orthorhombic KNbO₃ (010)/P-AuBr (001) junction by ML-r2SCAN+rVV10 → interface dipole Δ -0.02 eV
tetragonal Nd₂O₂Te (101)/fluorite CaF₂ (111) junction, lattice match 2 by ML-r2SCAN+rVV10 → interface dipole Δ -0.37 eV
TiO₂ (101) (I4₁/amd)/tetragonal SrWO₄ (112) junction, lattice match 2 by ML-r2SCAN+rVV10 → interface dipole Δ 0.87 eV
rhombohedral TlSbTe₂ (0001)/orthorhombic InVO₄ (010) junction by ML-r2SCAN+rVV10 → interface dipole Δ -2.23 eV
orthorhombic antiperovskite Sr₃SiO (010)/β-SiB₃ (100) junction, lattice match 2 by ML-r2SCAN+rVV10 → interface dipole Δ -2.50 eV
rutile IrO₂ (110)/cubic Rb₂S (110) junction by ML-r2SCAN+rVV10 → interface dipole Δ 3.47 eV
hexagonal MoC (112̄0)/rhombohedral KTbS₂ (0001) junction by ML-r2SCAN+rVV10 → interface dipole Δ 2.63 eV
Pm-3m YAg(111) on R-3m RbNdO2(0001) by ML-r2SCAN+rVV10 → interface dipole Δ 1.65 eV